Learned estimates of DFT results for real and hypothetical materials (not calculations)

ML-r2SCAN with HSE06's shift run on amorphous Ta23.8P7Si2.3O37.5N29.4 (remark: a learned potential made the glass; this method failed a lab check) finished: predicted Tauc gap = 3.37 eV
ML-r2SCAN with HSE06's shift run on amorphous Y26Ti4.9Zr4.9Hf1.9O62.3 (remark: a learned potential made the glass; this method failed a lab check) finished: predicted Tauc gap = 4.62 eV
ML-r2SCAN with HSE06's shift run on amorphous Ge65Ti35 oxide (remark: a learned potential made the glass; this method failed a lab check) finished: predicted Tauc gap = 4.68 eV
ML-r2SCAN with HSE06's shift run on amorphous Zr26.8Hf6.8Ba6.4O33N27 (remark: a learned potential made the glass; this method failed a lab check) finished: predicted Tauc gap = 3.12 eV
ML-r2SCAN with HSE06's shift run on amorphous Ta21.7Si8O70.3 (remark: a learned potential made the glass; this method failed a lab check) finished: predicted Tauc gap = 4.86 eV
ML-r2SCAN with HSE06's shift run on amorphous germanium-selenium-sulfur (38 at.% Ge, 60 at.% Se and 2 at.% S) (remark: a learned potential made the glass; this method failed a lab check) finished: predicted Tauc gap = 1.39 eV
ML-r2SCAN with HSE06's shift run on amorphous Mo72B28 oxynitride with 50% N (remark: a learned potential made the glass; this method failed a lab check) finished: predicted Tauc gap = 2.92 eV
ML-r2SCAN with HSE06's shift run on amorphous Ba26.2Mg16.5Al5.8O51.5 (remark: a learned potential made the glass; this method failed a lab check) finished: predicted Tauc gap = 4.17 eV
ML-r2SCAN with HSE06's shift run on amorphous B37Si35P28 oxide (remark: a learned potential made the glass; this method failed a lab check) finished: predicted Tauc gap = 7.77 eV
ML-r2SCAN with HSE06's shift run on amorphous Y38.3Sr3.3O53.7N4.7 (remark: a learned potential made the glass; this method failed a lab check) finished: predicted Tauc gap = 3.72 eV
ML-r2SCAN with HSE06's shift run on amorphous germanium-antimony-selenium (40 at.% Ge, 16 at.% Sb and 44 at.% Se) (remark: a learned potential made the glass; this method failed a lab check) finished: predicted Tauc gap = 0.66 eV
ML-r2SCAN with HSE06's shift run on amorphous Al17.9In11.1Ba8.5Ca5.1O57.3 (remark: a learned potential made the glass; this method failed a lab check) finished: predicted Tauc gap = 3.74 eV
ML-r2SCAN with HSE06's shift run on amorphous Hf47Ba33Al20 oxide (remark: a learned potential made the glass; this method failed a lab check) finished: predicted Tauc gap = 5.44 eV
ML-r2SCAN with HSE06's shift run on amorphous Y37.5Mg6.1O44.6N11.8 (remark: a learned potential made the glass; this method failed a lab check) finished: predicted Tauc gap = 3.39 eV
ML-r2SCAN with HSE06's shift run on amorphous Si24.4Zr8.4Al5.3O38.4N23.5 (remark: a learned potential made the glass; this method failed a lab check) finished: predicted Tauc gap = 3.92 eV
ML-r2SCAN with HSE06's shift run on amorphous Ge19Ag8Te49S24 (remark: a learned potential made the glass; this method failed a lab check) finished: predicted Tauc gap = 0.60 eV
ML-r2SCAN with HSE06's shift run on amorphous silicon-arsenic-antimony-selenium (15 at.% Si, 37 at.% As, 25 at.% Sb and 23 at.% Se) (remark: a learned potential made the glass; this method failed a lab check) finished: predicted Tauc gap = 0.75 eV
ML-r2SCAN with HSE06's shift run on amorphous 65.8ZnO–17.4Lu2O3–12.8Ga2O3–4In2O3 (mol%) (remark: a learned potential made the glass; this method failed a lab check) finished: predicted Tauc gap = 3.03 eV
ML-r2SCAN with HSE06's shift run on amorphous germanium-tellurium-selenium (45 at.% Ge, 22 at.% Te and 33 at.% Se) (remark: a learned potential made the glass; this method failed a lab check) finished: predicted Tauc gap = 0.67 eV
ML-r2SCAN with HSE06's shift run on amorphous B27Se40S33 (remark: a learned potential made the glass; this method failed a lab check) finished: predicted Tauc gap = 2.17 eV
ML-r2SCAN with HSE06's shift run on amorphous Hf21.6Ti7.2Lu5.5O65.8 (remark: a learned potential made the glass; this method failed a lab check) finished: predicted Tauc gap = 4.36 eV
ML-r2SCAN with HSE06's shift run on amorphous Si24.1Ti6.1Al3.7O66 (remark: a learned potential made the glass; this method failed a lab check) finished: predicted Tauc gap = 4.74 eV
ML-r2SCAN with HSE06's shift run on amorphous Si22.8Zn15.8O61.4 (remark: a learned potential made the glass; this method failed a lab check) finished: predicted Tauc gap = 4.38 eV
ML-r2SCAN with HSE06's shift run on amorphous Pb46.5Ba3.5O50 (remark: a learned potential made the glass; this method failed a lab check) finished: predicted Tauc gap = 2.57 eV
ML-r2SCAN with HSE06's shift run on amorphous Zr58B23In19 oxide (remark: a learned potential made the glass; this method failed a lab check) finished: predicted Tauc gap = 4.90 eV
ML-r2SCAN with HSE06's shift run on amorphous gallium-silicon-tellurium (9 at.% Ga, 58 at.% Si and 33 at.% Te) (remark: a learned potential made the glass; this method failed a lab check) finished: predicted Tauc gap = 0.99 eV
ML-r2SCAN with HSE06's shift run on amorphous Si30Ca8.5O47.3N14.1 (remark: a learned potential made the glass; this method failed a lab check) finished: predicted Tauc gap = 5.67 eV
ML-r2SCAN with HSE06's shift run on amorphous Ni77Cu23 oxynitride with 40% N (remark: a learned potential made the glass; this method failed a lab check) finished: predicted Tauc gap = 2.79 eV
ML-r2SCAN with HSE06's shift run on amorphous Ta16.8Hf11.6Si2.1O69.5 (remark: a learned potential made the glass; this method failed a lab check) finished: predicted Tauc gap = 4.85 eV
ML-r2SCAN with HSE06's shift run on amorphous P22Nb6.6O71.4 (remark: a learned potential made the glass; this method failed a lab check) finished: predicted Tauc gap = 4.32 eV
ML-r2SCAN with HSE06's shift run on amorphous Ge19.3Te14O66.7 (remark: a learned potential made the glass; this method failed a lab check) finished: predicted Tauc gap = 4.01 eV
ML-r2SCAN with HSE06's shift run on amorphous Y19Si9.9B9.1O62 (remark: a learned potential made the glass; this method failed a lab check) finished: predicted Tauc gap = 6.23 eV